Machine-learning estimates for materials that may not exist.

When Co7 Ta3 (#12) is calculated with ML-DFT (r2SCAN), the plasma frequency is 2.39 eV.
When Cr2 Ge3 Hf2 Mo5 Ti4 (#160) is calculated with ML-DFT (r2SCAN), the plasma frequency is 2.27 eV.
When Pd2PtP (Pnma) is calculated with ML-DFT (r2SCAN), the plasma frequency is 3.55 eV.
We ran ML-DFT (r2SCAN) on Fe4 Mn1 Ru1 (#12) and found that its plasma frequency is 4.02 eV.
We ran ML-DFT (r2SCAN) on Ag2 Pt9 Ta1 (#123) and found that its plasma frequency is 4.25 eV.
We ran ML-DFT (r2SCAN) on Ni1 Pt2 (#62) and found that its plasma frequency is 4.65 eV.
When Co3 Gd2 Si5 (#72) is calculated with ML-DFT (r2SCAN), the plasma frequency is 2.48 eV.
When Ti5BeCo2 (P-4m2) is calculated with ML-DFT (r2SCAN), the plasma frequency is 2.44 eV.
When Au1 S6 Sn3 (#148) is calculated with ML-DFT (r2SCAN), the plasma frequency is 2.41 eV.
When Sr2Cu2Zn (Immm) is calculated with ML-DFT (r2SCAN), the plasma frequency is 4.42 eV.
We ran ML-DFT (r2SCAN) on ScZn4Mn5 (Pm) and found that its plasma frequency is 2.41 eV.
We ran ML-DFT (r2SCAN) on La5 Mg24 (#217) and found that its plasma frequency is 2.08 eV.